These calculated values have been blurred a little, so none is exact

A lanthanum-for-aluminum substitution next to a carbon-for-aluminum substitution in alpha-Al2O3 [R-3c, #167] was studied in approximate HSE, where its transition level above valence band (+1/0) equals 4.92 eV.

Within approximate HSE, C on O's site next to Y on Hf's site in monoclinic HfO2 [P21/c] is found to have a transition level above valence band (0/-2) of 3.07 eV.

As on N's site next to Mn on Ga's site in wurtzite GaN [P63mc] was studied in approximate HSE, where its transition level above valence band (+2/+1) equals 0.61 eV.

Within approximate HSE, C on Si's site next to P on Si's site in zinc-blende SiGe [F-43m] (an ordered alloy) (remark: C_Si–P_Si(+1) can rearrange into a lower defect; C_Si–P_Si(0) can rearrange into a lower defect; at or just beyond a band edge in HSE06) is found to have a transition level above valence band (+1/0) of 1.37 eV.

Within approximate HSE, a silicon-for-gallium substitution next to a sulfur-for-arsenic substitution in GaAs (gallium arsenide) is found to have a transition level above valence band (+2/+1) of 0.78 eV.

Within approximate HSE, a sulfur-for-oxygen substitution next to a nitrogen-for-oxygen substitution in alpha-quartz SiO2 is found to have a transition level above valence band (0/-1) of 3.78 eV.

Antisite zinc on the gallium sublattice next to a nitrogen-for-oxygen substitution in monoclinic InGaZnO4 (indium gallium zinc oxide) [P2/m, #10] (an ordered alloy) was studied in approximate HSE (remark: the host may rearrange around N_O–Zn_Ga(+4); N_O–Zn_Ga(+4) may not be converged; N_O–Zn_Ga(+3) may not be converged), where its transition level above valence band (+4/+3) equals 1.06 eV.

N on S's site next to Nb on W's site in 2H-WS2 [P63/mmc] was studied in approximate HSE, where its transition level above valence band (0/-1) equals -0.05 eV.

P on In's site in zinc-blende InP [F-43m] was studied in approximate HSE, where its transition level above valence band (+2/+1) equals 0.92 eV.

Within approximate HSE, the iron interstitial next to a substitutional gallium impurity in Si is found to have a transition level above valence band (+1/0) of 0.15 eV.

Within approximate HSE, a missing selenium atom next to a chlorine-for-selenium substitution in 2H-WSe2 is found to have a transition level above valence band (+1/0) of 0.59 eV.

The fluorine interstitial next to a carbon self-interstitial in 4H-SiC [P6_3mc, #186] was studied in approximate HSE, where its transition level above valence band (-1/-2) equals 3.06 eV.

Re on Mo's site in 2H-MoS2 [P63/mmc] was studied in approximate HSE (remark: the donor level of Re_Mo is probably too deep), where its transition level above valence band (+1/0) equals 1.46 eV.

Within approximate HSE, a vacancy of La next to interstitial H in hexagonal La2O3 [P-3m1] (remark: the host may rearrange around v_La–H_i(0)) is found to have a transition level above valence band (0/-2) of 1.69 eV.

Within approximate HSE, Hf on Zr's site next to Sc on Zr's site in monoclinic ZrO2 [P21/c] is found to have a transition level above valence band (0/-1) of 0 eV.

Within approximate HSE, a missing gallium atom next to a silicon-for-antimony substitution in GaSb (gallium antimonide) (remark: Si_Sb–v_Ga can rearrange into a lower defect) is found to have a transition level above valence band (-1/-2) of 0.22 eV.

Within approximate HSE, a missing silicon atom next to a titanium-for-hafnium substitution in zircon-type HfSiO4 (remark: the host may rearrange around Ti_Hf–v_Si(+1); a lower state of Ti_Hf–v_Si(+1) may be missing; Ti_Hf–v_Si can rearrange into a lower defect) is found to have a transition level above valence band (+1/-1) of 2.39 eV.

Within approximate HSE, a magnesium-for-aluminum substitution next to a magnesium-for-aluminum substitution in AlN (aluminum nitride) is found to have a transition level above valence band (+1/0) of -0.22 eV.

Cl on O's site next to Sn on Zn's site in wurtzite ZnO [P63mc] was studied in approximate HSE, where its transition level above valence band (+3/+1) equals 2.13 eV.

Within approximate HSE, C on N's site next to C on N's site in BN [F-43m] is found to have a transition level above valence band (-1/-2) of 2.12 eV.

Within approximate HSE, a nitrogen-for-oxygen substitution next to a gallium-for-tin substitution in rutile SnO2 (remark: Ga_Sn–N_O(+4) may not be converged; Ga_Sn–N_O(+3) has rearranged away from the named sites) is found to have a transition level above valence band (+4/+3) of 1.06 eV.

A lanthanum-for-zirconium substitution in zircon-type ZrSiO4 was studied in approximate HSE, where its transition level above valence band (+1/0) equals 0.23 eV.

A missing oxygen atom next to a fluorine-for-oxygen substitution in wurtzite BeO [P6_3mc, #186] was studied in approximate HSE (remark: F_O–v_O(-2) has rearranged away from the named sites), where its transition level above valence band (-1/-2) equals 8.43 eV.

Within approximate HSE, a missing nitrogen atom in beta-Si3N4 [P6_3/m, #176] is found to have a transition level above valence band (-2/-3) of 5.33 eV.

A silicon-for-gallium substitution next to a nitrogen-for-oxygen substitution in beta-Ga2O3 was studied in approximate HSE (remark: N_O–Si_Ga(+5) is lower with its parts further apart; N_O–Si_Ga(+5) has rearranged away from the named sites; the host may rearrange around N_O–Si_Ga(+5); N_O–Si_Ga(+5) may not be converged), where its transition level above valence band (+5/+2) equals 0.81 eV.

Within approximate HSE, Mg on Al's site next to Mg on Al's site in rhombohedral LaAlO3 [R-3c] (remark: the host may rearrange around Mg_Al–Mg_Al(+1); the host may rearrange around Mg_Al–Mg_Al(0)) is found to have a transition level above valence band (+1/0) of 0.13 eV.

A missing indium atom next to a molybdenum-for-indium substitution in bixbyite In2O3 [Ia-3, #206] was studied in approximate HSE (remark: at or just beyond a band edge in HSE06), where its transition level above valence band (0/-1) equals 2.72 eV.

F on O's site next to Zr on Sc's site in cubic Sc2O3 [Ia-3] was studied in approximate HSE, where its transition level above valence band (-1/-2) equals 5.56 eV.

A missing nitrogen atom in sinoite (Si2N2O) was studied in approximate HSE (remark: v_N(0) can rearrange into a lower defect; v_N can rearrange into a lower defect), where its transition level above valence band (0/-1) equals 3.51 eV.

Within approximate HSE, a silicon-for-yttrium substitution next to a hafnium-for-yttrium substitution in cubic Y2O3 [Ia-3, #206] is found to have a transition level above valence band (+3/+2) of 0.43 eV.

A gallium-for-germanium substitution next to an arsenic-for-germanium substitution in rutile GeO2 [P4_2/mnm, #136] was studied in approximate HSE (remark: at or just beyond a band edge in HSE06), where its transition level above valence band (0/-2) equals 4.08 eV.

Mg on Hf's site next to a vacancy of O in HfZrO4 [Pc] (an ordered alloy) was studied in approximate HSE, where its transition level above valence band (-1/-2) equals 4.03 eV.